# A fitted model's guesses for possibly hypothetical materials

ML-r2SCAN+U shifted to the HSE06 gap run on SrAgCoF6 (space group P21/m) finished: refractive index n (λ = 589 nm) = 1.8
ML-r2SCAN+U run on Ca2Cr3O8 (space group P63mc) finished: magnetic energy difference ΔE = E_other − E_FM (lowest-energy other order) = 6 meV per magnetic atom
ML-r2SCAN+SOC run on NaKBr4 (space group P212121) finished: r2SCAN band gap with spin-orbit coupling = 2.0 eV
ML-r²SCAN run on hexagonal N3IrTi3Ge2 (space group P-62m) finished: ε_2 at 1.5 eV excluding the intraband (Drude) term = 22
ML-r2SCAN+rVV10 run on C16H14N4O3S (space group P-1) finished: electron DOS effective mass = 8 m_0
ML-r²SCAN run on orthorhombic scandium phosphide Sc3P (space group Pnma) finished: visible light transmittance of a 10 nm film = 36 %
ML-r²SCAN run on monoclinic strontium silver hafnium fluoride SrAg2HfF8 (space group P2/m) finished: κ_min = 0.66 W/m-K
ML-r²SCAN run on orthorhombic LaHfNb3Co2Rh (space group Cmme) finished: ε_2 at 2 eV excluding the intraband (Drude) term = 27
ML-r²SCAN run on orthorhombic barium osmium oxide BaOsO5 (space group Imm2) finished: highest polar longitudinal optical phonon frequency = 939 cm-1
ML-r2SCAN+rVV10 run on cubic GeTe(100) on a CuGaS2(110) substrate, lattice match 2 finished: interface dipole = -0.7 eV
ML-r²SCAN run on tetragonal intermetallic CuNi4Zn3 (space group P4/mmm) finished: magnetic energy difference ΔE = E_other − E_FM (lowest-energy other order) = 1 meV per magnetic atom
ML-r2SCAN+rVV10 run on Ni3P(100) on an AlInAs2(001) [zincblende (100)] substrate finished: shortest distance across the interface = 2.3 Å